These calculated values have been blurred a little, so none is exact

approximate DFT-HSE06 predicts that the Al-Sr pair (AlHf–SrHf) in Hf1 O4 Zr1 (Pc) (ordered alloy) (remark: the host may rearrange around Al_Hf–Sr_Hf(0); the host may rearrange around Al_Hf–Sr_Hf(-1)) has a transition level above valence band (0/-1) of 0.88 eV.

approximate DFT-HSE06 gives a S vacancy (VS) in 2H-MoS2 a transition level above valence band (0/-1) of 0.38 eV.

approximate DFT-HSE06 gives a substitutional Pd impurity (PdSi) in diamond cubic Si (Fd-3m) a transition level above valence band (0/-1) of 0.94 eV.

approximate DFT-HSE06 gives the Ca-Ti pair (CaHf–TiHf) in monoclinic HfO2 a transition level above valence band (-2/-3) of 4.67 eV.

approximate DFT-HSE06 gives the F-vacancy pair (FO–VAl) in rhombohedral LaAlO3 (remark: the host may rearrange around F_O–v_Al(+1)) a binding energy (positive if they attract) (F_O(+1) + v_Al(0) → F_O–v_Al(+1)) of 1.11 eV.

approximate DFT-HSE06 gives C on O's site next to In on Ga's site in β-Ga2O3 (C2/m) (remark: the host may rearrange around C_O–In_Ga(+2); the host may rearrange around C_O(+2)) a binding energy (positive if they attract) (C_O(+2) + In_Ga(0) → C_O–In_Ga(+2)) of -0.71 eV.

approximate DFT-HSE06 gives the vacancy-H pair (V_C–H_i) in zinc blende SiC a binding energy (positive if they attract) (between neutral defects) of 2.57 eV.

approximate DFT-HSE06 gives a vacancy of Ge next to interstitial F in diamond-cubic Ge (Fd-3m) a transition level above valence band (-1/-2) of 0.66 eV.

approximate DFT-HSE06 predicts that the Mg-Y pair (MgTi–YTi) in anatase TiO2 (I4_1/amd) (remark: the host may rearrange around Mg_Ti–Y_Ti(+1); a lower state of Mg_Ti–Y_Ti(+1) may be missing; the host may rearrange around Mg_Ti–Y_Ti(0)) has a transition level above valence band (+1/0) of 1.16 eV.

approximate DFT-HSE06 predicts that the Al-Li pair (AlZn–LiZn) in cubic ZnSe has a binding energy (positive if they attract) (Al_Zn(+1) + Li_Zn(-1) → Al_Zn–Li_Zn(0)) of 0.44 eV.

approximate DFT-HSE06 predicts that the F-Ti pair (FO–TiMg) in Mg1 O1 (Fm-3m) has a transition level above valence band (+1/0) of 5.98 eV.

approximate DFT-HSE06 gives the C-vacancy pair (CSi–VN) in beta-Si3N4 (remark: C_Si–v_N can rearrange into a lower defect) a binding energy (positive if they attract) (C_Si(0) + v_N(+1) → C_Si–v_N(+1)) of 2.79 eV.

approximate DFT-r2SCAN gives Hf migration by the interstitial mechanism in Al2O3 (C2/m) (θ-phase, charge +2) (remark: r2SCAN's barrier changed by +0.30 eV from the smaller supercell to the larger, so it may not be converged in the cell's size) a migration barrier (along [0 1 0]) of 2.82 eV.

approximate DFT-HSE06 predicts that the F-La pair (FO–LaHf) in hafnon (HfSiO4) has a binding energy (positive if they attract) (F_O(+1) + La_Hf(0) → F_O–La_Hf(+1)) of -0.13 eV.

approximate DFT-HSE06 predicts that a vacancy of O next to a vacancy of O in hexagonal La2O3 (P-3m1) (remark: v_O–v_O(+4) may not be converged) has a transition level above valence band (+4/+3) of 3.64 eV.

approximate DFT-HSE06 gives the F-H pair (F_O–H_i) in O4 Si1 Zr1 (I4_1/amd) a transition level below conduction band (-1/-2) of 0.14 eV.